Machine-learning estimates, not calculations

ML-predicted DFT-HSE06 gives a Mg_Sn-V_Sn pair in α-SnO (remark: shallow levels aren't counted) a transition level above valence band (0/-2) of 0.04 eV.
estimated DFT-HSE06 predicts that a Cl_O-Zn_Zr pair in monoclinic ZrO2 (remark: shallow levels aren't counted) has a transition level above valence band (+1/-1) of 1.16 eV.
ML-predicted DFT-HSE06 predicts that an Ag_Ga-P_N pair in gallium nitride (GaN) (remark: shallow levels aren't counted) has a transition level above valence band (+2/0) of 0.61 eV.
surrogate DFT-HSE06 predicts that C on O's site next to interstitial Be in monoclinic HfO2 [P21/c] (remark: shallow levels aren't counted) has a transition level above valence band (+6/+2) of 2.23 eV.
ML-DFT-HSE06 gives a P_F-Ta_Ca pair in calcium fluoride (CaF2) [Fm-3m] (remark: shallow levels aren't counted) a transition level above valence band (+7/+5) of 2.28 eV.
estimated DFT-HSE06 predicts that a P_O-V_In pair in bixbyite In2O3 [Ia-3] (remark: shallow levels aren't counted) has a transition level above valence band (+1/0) of 2.46 eV.
surrogate DFT-HSE06 gives a N_P-Ni_i pair in gallium phosphide (GaP) (remark: shallow levels aren't counted) a transition level above valence band (+1/0) of 0.43 eV.
estimated DFT-HSE06 gives a Mg_Si-Na_i pair in 4H-SiC (remark: shallow levels aren't counted) a transition level above valence band (+1/0) of 0.28 eV.
estimated DFT-HSE06 gives a Re_W-Zr_W pair in 2H-WSe2 (remark: shallow levels aren't counted) a transition level above valence band (0/-1) of 0.17 eV.
ML-predicted DFT-HSE06 predicts that a Te_C-Cu_i pair in C [Fd-3m] (remark: shallow levels aren't counted) has a transition level above valence band (+3/+1) of 1.05 eV.
ML-DFT-HSE06 gives Sc on Si's site next to a vacancy of Si in beta-Si3N4 [P63/m] (remark: shallow levels aren't counted) a transition level above valence band (-1/-2) of 1.88 eV.
ML-predicted DFT-HSE06 predicts that an Al_Zn-Na_In pair in indium gallium zinc oxide (InGaZnO4) [P2/m] (alloy with ordered site occupancy) (remark: shallow levels aren't counted) has a transition level above valence band (+1/0) of 0.26 eV.
ML-estimated DFT-HSE06 predicts that an Ag_Si-Cu_i pair in zircon-type ZrSiO4 (remark: shallow levels aren't counted) has a transition level above valence band (0/-1) of 2.37 eV.
ML-estimated DFT-HSE06 predicts that a B_Sr-Si_Sr pair in tetragonal TiSrO3 [I4/mcm] (remark: shallow levels aren't counted) has a transition level above valence band (+1/-1) of 3.15 eV.
surrogate DFT-HSE06 gives a P_In-K_i pair in indium phosphide (InP) (remark: shallow levels aren't counted) a transition level above valence band (+2/+1) of 0.53 eV.
ML-DFT-HSE06 predicts that a Fe_Ga-F_i pair in β-Ga2O3 (remark: shallow levels aren't counted) has a transition level above valence band (-1/-2) of 4.06 eV.
estimated DFT-HSE06 predicts that a B_Al-Re_Al pair in aluminum arsenide (AlAs) (remark: shallow levels aren't counted) has a transition level above valence band (+1/0) of 1.02 eV.
surrogate DFT-HSE06 predicts that a P_Zr-Ta_Hf pair in hafnium zirconium oxide (HfZrO4) [Pc] (alloy with ordered site occupancy) (remark: shallow levels aren't counted) has a transition level above valence band (+3/+2) of 0.46 eV.
ML-estimated DFT-HSE06 predicts that a Be_Y-Zn_Y pair in cubic Y2O3 [Ia-3] (remark: shallow levels aren't counted) has a transition level above valence band (-1/-2) of 1.69 eV.
surrogate DFT-HSE06 gives a Bi_Si-Co_i pair in Si (remark: shallow levels aren't counted) a transition level above valence band (+2/+1) of 0.71 eV.
ML-predicted DFT-HSE06 gives a Fe_i-Mn_i pair in magnesium oxide (MgO) (remark: shallow levels aren't counted) a transition level above valence band (+1/0) of 4.94 eV.
estimated DFT-HSE06 gives a P_As-F_i pair in gallium arsenide (GaAs) (remark: shallow levels aren't counted) a transition level above valence band (+1/-1) of 0.34 eV.
surrogate DFT-HSE06 predicts that a C_Se-C_Se pair in zinc selenide (ZnSe) (remark: shallow levels aren't counted) has a transition level above valence band (-2/-3) of 1.73 eV.
estimated DFT-HSE06 gives Sn on Al's site next to a vacancy of N in wurtzite AlN [P63mc] (remark: shallow levels aren't counted) a transition level above valence band (+1/0) of 3.33 eV.
estimated DFT-HSE06 gives a Hf_Mo-Sr_Mo pair in 2H-MoS2 (remark: shallow levels aren't counted) a transition level above valence band (-2/-3) of 1.26 eV.
ML-predicted DFT-HSE06 predicts that a F_O-Re_Al pair in theta-Al2O3 [C2/m] (remark: shallow levels aren't counted) has a transition level above valence band (0/-1) of 5.97 eV.
surrogate DFT-HSE06 gives a Ta_W-Y_W pair in 2H-WS2 [P6_3/mmc] (remark: shallow levels aren't counted) a transition level above valence band (-1/-2) of 0.82 eV.
estimated DFT-HSE06 gives a Ca_B-Ta_B pair in hexagonal BN (remark: shallow levels aren't counted) a transition level above valence band (+1/0) of 3.19 eV.
ML-estimated DFT-HSE06 predicts that a Ca_Cu-La_Cu pair in cuprite Cu2O (remark: shallow levels aren't counted) has a transition level above valence band (+3/+2) of 0.8 eV.
estimated DFT-HSE06 predicts that Bi on Si's site next to P on Ge's site in zinc-blende SiGe [F-43m] (an ordered alloy) (remark: shallow levels aren't counted) has a transition level above valence band (+2/0) of 0.43 eV.
ML-estimated DFT-HSE06 gives a B_Si-Fe_i pair in low quartz (SiO2) (remark: shallow levels aren't counted) a transition level above valence band (+1/0) of 3.14 eV.
ML-DFT-HSE06 predicts that a Sn_Si-Ta_Si pair in HfSiO4 [I4_1/amd] (remark: shallow levels aren't counted) has a transition level above valence band (+1/-1) of 5.2 eV.